GaF₃ (C2/c, #15) by ML-r2SCAN+U => predicted bandgap energy 5.99 eV
Be₈Zn₂Cu₃Sb₃Te₁₆ (P-1, #2) by ML-r2SCAN+rVV10 => predicted bandgap energy 0.53 eV
CaAlIO₆ (P312, #149) by ML-r2SCAN meta-GGA => predicted bandgap energy 3.67 eV
Zn5Au2 (Cccm) by ML-r2SCAN meta-GGA => predicted bandgap energy 0.00 eV
K₂PdS (P321, #150) by ML-r2SCAN meta-GGA => predicted bandgap energy 0.87 eV
Mg₂Mn(AsO₄)₂ (P-1, #2) by ML-r2SCAN+U => predicted bandgap energy 2.55 eV
Th₃PtSi₅ (P-62c, #190) by ML-r2SCAN meta-GGA => predicted bandgap energy 0.00 eV
Sc₆CuSbPd₁₂Pt₁₂ (P4/mmm, #123) by ML-GGA-PBEsol => predicted bandgap energy 0.00 eV